Estimates for ideal, clean interfaces

ML-estimated r2SCAN+rVV10 run on Fm-3m BaF2(111) on I41/a CaZnF4(001) finished: work per unit area to separate the interface into two free surfaces = 0.75 J/m2
ML-estimated r2SCAN+rVV10 run on Sr₂Ru₃O₁₀(100)/InGaO₃(0001) interface (remark: this method failed a lab check: work of separation) finished: work per unit area to separate the interface into two free surfaces = 1.05 J/m2